Approximate values: calculated results with some random noise added.

This section concerns a substitutional F impurity at the C site paired with a substitutional N impurity at the C site in 4H-SiC (remark: F_C–N_C(+4) may not be converged), whose (4+/2+) defect level above the top of the valence band in approximate hybrid DFT (HSE06) is about 1.22 eV.
For Al on Hf's site next to Ti on Hf's site in HfZrO4 (Pc, an ordered alloy) (remark: Al_Hf–Ti_Hf can rearrange into a lower defect), approximate hybrid DFT (HSE06) gives the acceptor ionization energy (0/-) as 0.9 eV.
In the case of Sr on Hf's site next to interstitial H in monoclinic HfO2 (P21/c), the (-/3-) defect level above the top of the valence band from approximate DFT (r2SCAN) is about 3.29 eV.
Applied to a substitutional F impurity at the O site paired with a vacant O site in alpha-Al$_{2}$O$_{3}$ (R-3c), approximate hybrid DFT (HSE06) gives the (3+/2+) defect level above the top of the valence band as about 2.67 eV.
For a system consisting of a substitutional Sr impurity at the Zr site paired with a H interstitial in monoclinic ZrO$_{2}$ (P2$_{1}$/c), the approximate hybrid DFT (HSE06) (-/3-) defect level above the top of the valence band is 4.7 eV.
Next is an As-on-Ga antisite defect paired with a substitutional O impurity at the As site in GaAs (remark: at or just beyond a band edge in HSE06), where approximate DFT (r2SCAN) puts the (-/3-) defect level above the top of the valence band at 1.3 eV.
